## galenobismutite (Bi2PbS4)
ML-r2SCAN with spin–orbit coupling results
k-linear spin-splitting coefficient of the valence band: 0.0000 eV Å

## monoclinic Al3Bi2Na3O9 (space group P2_1)
ML-r2SCAN with spin–orbit coupling results
k-linear spin-splitting coefficient of the valence band: 0.1055 eV Å

## monoclinic C3Fr4O11U (space group C2/c)
ML-r2SCAN with spin–orbit coupling results
k-linear spin-splitting coefficient of the valence band: 0.0000 eV Å

## orthorhombic F11Pd2Y (space group Ibam)
ML-r2SCAN with spin–orbit coupling results
k-linear spin-splitting coefficient of the valence band: 0.0000 eV Å

## monoclinic HgO8Te2U (space group C2/m)
ML-r2SCAN with spin–orbit coupling results
k-linear spin-splitting coefficient of the valence band: 0.0000 eV Å

## triclinic STe (space group P1)
ML-r2SCAN with spin–orbit coupling results
k-linear spin-splitting coefficient of the valence band: 0.5563 eV Å

## orthorhombic Br3CaCs (space group Pnma)
ML-r2SCAN with spin–orbit coupling results
k-linear spin-splitting coefficient of the valence band: 0.0000 eV Å

## tetragonal BaBi2CaO10P2 (space group P4/mmm)
ML-r2SCAN with spin–orbit coupling results
k-linear spin-splitting coefficient of the valence band: 0.0000 eV Å

## Ca2ZrTiO6 (space group P21/c)
ML-r2SCAN with spin–orbit coupling results
k-linear spin-splitting coefficient of the valence band: 0.0000 eV Å

## cubic BaI4O12Ra (space group I-43m)
ML-r2SCAN with spin–orbit coupling results
k-linear spin-splitting coefficient of the valence band: 0.0759 eV Å

## rhombohedral Br14Cl3Cs8Li9 (space group R-3m)
ML-r2SCAN with spin–orbit coupling results
k-linear spin-splitting coefficient of the valence band: 0.0000 eV Å

## monoclinic ordered CaSb0.5P0.5 (space group Cm)
ML-r2SCAN with spin–orbit coupling results
k-linear spin-splitting coefficient of the valence band: 0.2476 eV Å

## hexagonal NNaRb2 (space group P6_3/mmc)
ML-r2SCAN with spin–orbit coupling results
k-linear spin-splitting coefficient of the valence band: 0.0000 eV Å

## triclinic C9H12Sb4O4S (space group P-1)
ML-r2SCAN with spin–orbit coupling results
k-linear spin-splitting coefficient of the valence band: 0.0000 eV Å

## monoclinic Ag3Br5Cs2 (space group C2/m)
ML-r2SCAN with spin–orbit coupling results
k-linear spin-splitting coefficient of the valence band: 0.0000 eV Å

## tetragonal ClHfN (space group I4/mmm)
ML-r2SCAN with spin–orbit coupling results
k-linear spin-splitting coefficient of the valence band: 0.0000 eV Å

## triclinic BaCaO6SbSc (space group P-1)
ML-r2SCAN with spin–orbit coupling results
k-linear spin-splitting coefficient of the valence band: 0.0000 eV Å

## Rb2S (space group P6/mmm)
ML-r2SCAN with spin–orbit coupling results
k-linear spin-splitting coefficient of the valence band: 0.0000 eV Å

## C13H20Br2N4Ni (space group P-1)
ML-r2SCAN with spin–orbit coupling results
k-linear spin-splitting coefficient of the valence band: 0.0000 eV Å

## Ba6HfSi2S12 (space group P21)
ML-r2SCAN with spin–orbit coupling results
k-linear spin-splitting coefficient of the valence band: 0.0693 eV Å

## orthorhombic C3H3IO2 (space group Cmce)
ML-r2SCAN with spin–orbit coupling results
k-linear spin-splitting coefficient of the valence band: 0.0000 eV Å

## monoclinic Se4SrW (space group P2_1/c)
ML-r2SCAN with spin–orbit coupling results
k-linear spin-splitting coefficient of the valence band: 0.0000 eV Å

## GaO5NH5I3 (space group P-1)
ML-r2SCAN with spin–orbit coupling results
k-linear spin-splitting coefficient of the valence band: 0.0000 eV Å

## trigonal Pt2RbS3 (space group P-3m1)
ML-r2SCAN with spin–orbit coupling results
k-linear spin-splitting coefficient of the valence band: 0.0000 eV Å

## La2SiO4I2 (space group P-1)
ML-r2SCAN with spin–orbit coupling results
k-linear spin-splitting coefficient of the valence band: 0.0000 eV Å

## orthorhombic PbPtS2 (space group Pmc2_1)
ML-r2SCAN with spin–orbit coupling results
k-linear spin-splitting coefficient of the valence band: 0.2308 eV Å

## orthorhombic B2K2Na2S5 (space group Cmcm)
ML-r2SCAN with spin–orbit coupling results
k-linear spin-splitting coefficient of the valence band: 0.0000 eV Å

## monoclinic InSiTe3 (space group C2/m)
ML-r2SCAN with spin–orbit coupling results
k-linear spin-splitting coefficient of the valence band: 0.0000 eV Å

## LaNiAgO3 (space group P21/m)
ML-r2SCAN with spin–orbit coupling results
k-linear spin-splitting coefficient of the valence band: 0.0000 eV Å

## monoclinic HfMo2O8 (space group C2/c)
ML-r2SCAN with spin–orbit coupling results
k-linear spin-splitting coefficient of the valence band: 0.0000 eV Å

## cubic CaCl8K6 (space group Fm-3m)
ML-r2SCAN with spin–orbit coupling results
k-linear spin-splitting coefficient of the valence band: 0.0000 eV Å

## rhombohedral In4LaO8Tl (space group R3m)
ML-r2SCAN with spin–orbit coupling results
k-linear spin-splitting coefficient of the valence band: 0.1157 eV Å